A fitted model's guesses for possibly hypothetical materials:

* I4₁/amd hafnium silicate (101)/I-42d copper gallium sulfide (101) junction: ML-r2SCAN+rVV10 (remark: this method failed a lab check) work of separation W_sep 0.9 J/m^2
* YScInAl (space group No. 3), vacancy-mediated Sc self-diffusion, path: the easiest: ML-r2SCAN on a learned potential's paths diffusion barrier 1.2 eV
* Fm-3m Ag(111) on Pnma SnSe(100): ML-r2SCAN+rVV10 with HSE06 band edges (remark: this method failed a lab check) Schottky barrier to the conduction band 0.2 eV
* Rh2ScIn (space group I4/mmm): ML-r2SCAN bulk modulus K 164 GPa
* single-layer gallium selenide on a molybdenum disilicide (110) electrode: ML-r2SCAN+rVV10 with HSE06 band edges (remark: this method failed a lab check) Schottky barrier to the conduction band 0.6 eV
* NaPdGa6 (space group P4/mmm), (102) surface: ML-r2SCAN workfunction 4.0 eV
* C₆H₈CdCl₂N₂ (space group No. 2): ML-r2SCAN+rVV10 hole mass 4 mₑ
* amorphous Si52Ti39Nb9 oxide: ML-r2SCAN+rVV10 (remark: a learned potential made the glass) formation energy per atom -3.1 eV/atom
* Ti₉Al₄O₃ (space group No. 194): ML-r2SCAN predicted band gap 0.0 eV
* LiTl₃Sb₃AsH₈O₁₆ (space group No. 122): ML-r2SCAN hole mass 4 mₑ
* (100) MgCdIn₂ surface (space group No. 123): ML-r2SCAN+rVV10 γ_surf 0.7 J/m^2
* AcY6Ag2RuPt4 (space group P4/mmm): ML-r2SCAN predicted band gap 0.0 eV